## rock salt-type lithium fluoride (110) covered by CuPd(110)
ML-r2SCAN+rVV10 with HSE06 band edges results
Schottky barrier height for electrons: 6.25 eV

## K-terminated cubic perovskite-type potassium magnesium fluoride (001) covered by titanium aluminide (101)
ML-r2SCAN+rVV10 with HSE06 band edges results
Schottky barrier height for electrons: 3.34 eV

## rock salt-type potassium chloride (110) covered by nickel(001)
ML-r2SCAN+rVV10 with HSE06 band edges results
Schottky barrier height for electrons: 2.26 eV

## Cd(0001) on Li2CO3(001) (zabuyelite structure)
ML-r2SCAN+rVV10 with HSE06 band edges results
Schottky barrier height for electrons: 3.38 eV

## La-terminated X1 oxyorthosilicate-type lanthanum oxyorthosilicate (010) covered by rhenium(0001)
ML-r2SCAN+rVV10 with HSE06 band edges results
Schottky barrier height for electrons: 2.30 eV

## rhombohedral trifluoride-type aluminum fluoride (01−12) covered by copper(001)
ML-r2SCAN+rVV10 with HSE06 band edges results
Schottky barrier height for electrons: 1.95 eV

## B-type pentoxide-type niobium pentoxide (111) covered by Cu3Au(111)
ML-r2SCAN+rVV10 with HSE06 band edges results
Schottky barrier height for electrons: 0.56 eV

## Ca-terminated orthorhombic perovskite-type calcium zirconate (010) covered by CuAu(101)
ML-r2SCAN+rVV10 with HSE06 band edges results
Schottky barrier height for electrons: 2.45 eV

## TiO2-terminated cubic perovskite-type strontium titanate (001) covered by vanadium(110)
ML-r2SCAN+rVV10 with HSE06 band edges results
Schottky barrier height for electrons: -0.01 eV

## Sn-terminated orthorhombic perovskite-type calcium stannate (010) covered by palladium(001)
ML-r2SCAN+rVV10 with HSE06 band edges results
Schottky barrier height for electrons: 1.91 eV

## orthorhombic perovskite-type calcium titanate (100) covered by copper(001)
ML-r2SCAN+rVV10 with HSE06 band edges results
Schottky barrier height for electrons: 0.18 eV

## K2NiF4-type strontium orthotitanate (001) covered by Pt3Sn(111)
ML-r2SCAN+rVV10 with HSE06 band edges results
Schottky barrier height for electrons: 1.11 eV

## Sn-terminated orthorhombic perovskite-type strontium stannate (010) covered by iridium(111)
ML-r2SCAN+rVV10 with HSE06 band edges results
Schottky barrier height for electrons: 1.38 eV

## Al(111) on MgGa2O4(001) (spinel structure)
ML-r2SCAN+rVV10 with HSE06 band edges results
Schottky barrier height for electrons: 0.73 eV

## zabuyelite-type lithium carbonate (001) covered by lanthanum(001)
ML-r2SCAN+rVV10 with HSE06 band edges results
Schottky barrier height for electrons: 1.69 eV

## carbon(110) (diamond type) covered by potassium(110)
ML-r2SCAN+rVV10 with HSE06 band edges results
Schottky barrier height for electrons: 3.64 eV

## sinoite-type disilicon dinitride oxide (010) covered by aluminum(111)
ML-r2SCAN+rVV10 with HSE06 band edges results
Schottky barrier height for electrons: 3.78 eV

## TiAl(101) on Pb-ended PbTiO3(100) (tetragonal perovskite structure)
ML-r2SCAN+rVV10 with HSE06 band edges results
Schottky barrier height for electrons: 0.59 eV

## scheelite-type strontium molybdate (001) covered by titanium nitride (001)
ML-r2SCAN+rVV10 with HSE06 band edges results
Schottky barrier height for electrons: 0.44 eV

## In(101) on Al2O3(01−12) (corundum structure)
ML-r2SCAN+rVV10 with HSE06 band edges results
Schottky barrier height for electrons: 3.66 eV

## scheelite-type hafnium germanate (001) covered by rhodium(111)
ML-r2SCAN+rVV10 with HSE06 band edges results
Schottky barrier height for electrons: 2.33 eV

## fluorite-type lead fluoride (111) covered by silver(111)
ML-r2SCAN+rVV10 with HSE06 band edges results
Schottky barrier height for electrons: 2.25 eV

## rock salt-type magnesium oxide (110) covered by platinum(111)
ML-r2SCAN+rVV10 with HSE06 band edges results
Schottky barrier height for electrons: 3.63 eV

## Ag(001) on TiO2-ended SrTiO3(001) (cubic perovskite structure)
ML-r2SCAN+rVV10 with HSE06 band edges results
Schottky barrier height for electrons: 0.20 eV

## zirconia(001) (tetragonal zirconia type) covered by CuZn(110)
ML-r2SCAN+rVV10 with HSE06 band edges results
Schottky barrier height for electrons: 1.11 eV

## B-type pentoxide-type tantalum pentoxide (111) covered by lanthanum(001)
ML-r2SCAN+rVV10 with HSE06 band edges results
Schottky barrier height for electrons: 0.50 eV

## Ca-terminated orthorhombic perovskite-type calcium stannate (010) covered by chromium(110)
ML-r2SCAN+rVV10 with HSE06 band edges results
Schottky barrier height for electrons: 0.13 eV

## valentinite-type antimony trioxide (100) covered by palladium(001)
ML-r2SCAN+rVV10 with HSE06 band edges results
Schottky barrier height for electrons: 1.63 eV

## wurtzite-type gallium nitride (10−10) covered by calcium(111)
ML-r2SCAN+rVV10 with HSE06 band edges results
Schottky barrier height for electrons: 1.13 eV

## matlockite-type bismuth oxychloride (001) covered by hafnium(0001)
ML-r2SCAN+rVV10 with HSE06 band edges results
Schottky barrier height for electrons: 0.08 eV

## scheelite-type calcium tungstate (001) covered by lanthanum(111)
ML-r2SCAN+rVV10 with HSE06 band edges results
Schottky barrier height for electrons: 0.81 eV

## rock salt-type lithium chloride (110) covered by silver(111)
ML-r2SCAN+rVV10 with HSE06 band edges results
Schottky barrier height for electrons: 3.94 eV